Rough figures, taken from calculations and perturbed at random

ferroelectric orthorhombic HfO2, Ti_Hf-V_O complex by approximate HSE06 → association energy for Ti_Hf(-1) + v_O(0) → Ti_Hf–v_O(-1) -0.08 eV
w-AlN, V_N defect immediately neighbouring the Al vacancy by approximate HSE06 (remark: v_Al can rearrange into a lower defect) → binding energy for all-neutral constituents 5.62 eV
SiC, S atom at an interstitial site carrying total charge +2, 4H, unpaired electrons: 2 by approximate r2SCAN (remark: The search reached its limit of time before it had tried every likely hop, so a lower path is likelier than usual; In r2SCAN, with 0 unpaired electrons, a form that isn't compact lies up to 1.0 eV below the one that the barrier counts from; In r2SCAN, in the spin of this record, a form with the displaced host atom further from the guest, or the host further rearranged, lies up to 0.4 eV below the lowest compact form; If the spin changes on the way, to 0 unpaired electrons, the barrier in r2SCAN could be as low as 2.37 eV; If the spin changes on the way, to 0 unpaired electrons, the barrier in HSE06 could be as low as 2.30 eV) → migration barrier (within the (0 0 1) plane) 2.57 eV
alpha-Al2O3, Ge on Al's site next to a vacancy of O by approximate HSE06 (remark: Ge_Al–v_O can rearrange into a lower defect) → +3/+1 level, VBM-referenced 2.28 eV
quartz (SiO2) in P3221, nearest-neighbor pair of a vacant oxygen site and a Mg_Si substitution by approximate HSE06 (remark: the host may rearrange around Mg_Si(0)) → energy gain upon Mg_Si(0) + v_O(0) → Mg_Si–v_O(0) 5.3 eV